Surrogate-model predictions

We ran ML-r2SCAN on Zr migration by the vacancy mechanism in ZnO in P63mc (wurtzite, on Zn's site, paired with a vacancy of Zn, charge -2) and found that its rate-limiting migration barrier is 1.39 eV.
We ran ML-predicted HSE06 on interstitial vanadium diffusion in tungsten(IV) selenide in P6_3/mmc (bulk 2H, doubly positive) and found that its migration barrier is 1.52 eV.
When Cr interstitial with charge +2 in ZrO2 (monoclinic) is calculated with estimated r2SCAN, the kinetic barrier to long-range diffusion is 2.65 eV.
When Pd_int^+1 in ZnTe in F-43m (zinc-blende) is calculated with ML-predicted r2SCAN, the migration barrier is 0.26 eV.
We ran estimated r2SCAN on interstitial N [-1] in Sc2O3 (bixbyite) and found that its hopping barrier for long-range diffusion is 1.55 eV.
We ran ML-estimated HSE06 on Re_int in the +2 charge state in Al2O3 in C2/m (θ-phase) and found that its migration barrier is 1.29 eV.
When the -2 state of C on interstitial sites in zinc-blende GaAs is calculated with ML-predicted r2SCAN, the diffusion barrier is 1.21 eV.
When the Ru interstitial in charge state +2 in HfO2 in Pca21 (polar orthorhombic) is calculated with ML-r2SCAN, the migration enthalpy is 3.21 eV.
We ran ML-r2SCAN on interstitial Fe diffusion in SnO in P4/nmm (tetragonal, charge +1) and found that its migration barrier is 0.49 eV.
We ran estimated HSE06 on migration of interstitial Na in YOF in R-3m (rhombohedral, charge +1) and found that its long-range migration barrier is 1.91 eV.
When Si migration by the vacancy mechanism in AlN in P63mc (wurtzite, on N's site, paired with a vacancy of N, charge 0) is calculated with ML-predicted HSE06, the rate-limiting migration barrier is 5.07 eV.
We ran ML-r2SCAN on Sb in interstitial configuration in charge state +1 in GeO2 (rutile) and found that its kinetic barrier to long-range diffusion is 0.87 eV.
When Ti in interstitial configuration in the +4 charge state in wurtzite GaN is calculated with ML-r2SCAN, the hopping barrier for long-range diffusion is 1.73 eV.
When Zn(i) in charge state +3 in SrTiO3 (tetragonal) is calculated with surrogate r2SCAN, the energy barrier for diffusion (excluding formation) is 1.53 eV.
We ran ML-predicted r2SCAN on Ba on Si moving with a neighbouring V_Si with charge +2 in SiC in F-43m (3C) and found that its migration energy is 5.79 eV.
We ran estimated r2SCAN on Ti migration by the interstitial mechanism in SnO2 in P42/mnm (rutile, charge +1) and found that its activation energy for migration is 1.01 eV.
When interstitial Zr diffusion in SiO2 in P3221 (α-quartz, charge +4) is calculated with ML-r2SCAN, the diffusion barrier is 0.95 eV.
When Ge interstitial [+1] in β-Si3N4 is calculated with estimated HSE06, the migration barrier is 0.13 eV.
We ran ML-estimated HSE06 on interstitial N in charge state +3 in LaAlO3 (rhombohedral) and found that its diffusion barrier is 1.57 eV.
We ran surrogate r2SCAN on the C interstitial carrying total charge -2 in Cu2O in Pn-3m (cuprite) and found that its migration energy is 0.93 eV.
We ran estimated r2SCAN on Cl on N moving with a neighbouring V_N with charge +1 in BN (hexagonal) and found that its hopping barrier for long-range diffusion is 5.64 eV.
We ran ML-HSE06 on interstitially diffusing As, q = -1 in BeO in P63mc (wurtzite) and found that its migration barrier is 1.4 eV.
When mobile interstitial Pt, q = 0 in zinc-blende GaSb is calculated with estimated r2SCAN, the migration enthalpy is 0.48 eV.
When Ta migration by the vacancy mechanism in In2O3 in Ia-3 (bixbyite, on In's site, paired with a vacancy of In, charge -2) is calculated with ML-estimated r2SCAN, the kinetic barrier to long-range diffusion is 2.88 eV.
We ran ML-HSE06 on interstitially diffusing W with charge +6 in zinc-blende GaP and found that its migration barrier is 2.58 eV.
We ran ML-predicted r2SCAN on substitutional As on the Co sublattice diffusing with a Co vacancy in hcp Co and found that its hopping barrier for long-range diffusion is 0.79 eV.
When the -2 state of mobile interstitial S in ZrSiO4 (zircon-type) is calculated with estimated HSE06, the energy barrier for diffusion (excluding formation) is 0.45 eV.
We ran surrogate r2SCAN on Br_i in the +3 charge state in La2O3 (hexagonal) and found that its migration barrier is 1.51 eV.
We ran ML-predicted r2SCAN on S substituting O and migrating via a O vacancy [+2] in LiTaO3 (rhombohedral) and found that its activation energy for migration is 2.04 eV.
We ran ML-r2SCAN on diffusing P interstitials carrying total charge +3 in zinc-blende AlAs and found that its activation energy for migration is 1.33 eV.
We ran ML-predicted r2SCAN on interstitially diffusing Ru in charge state +3 in HfSiO4 (zircon-type) and found that its diffusion barrier is 1.37 eV.
We ran estimated HSE06 on Zn_C + V_C complex in charge state -2 in C in Fd-3m (diamond-cubic) and found that its migration barrier is 8.01 eV.